ML estimates for real and hypothetical materials (not simulated directly):

ML-r2SCAN meta-GGA run on BaCo2P2 (001) surface (space group #139) finished: E_vac − EF = 1.58 eV
ML-r2SCAN+rVV10 run on ZrCo3B (space group Pm-3m), (210) surface finished: E_vac − EF = 4.19 eV
ML-r2SCAN meta-GGA run on La3FeN (210) surface (space group #221) finished: E_vac − EF = 2.55 eV
ML-r2SCAN meta-GGA run on CuTa4S8 (100) surface (space group #216) finished: E_vac − EF = 4.93 eV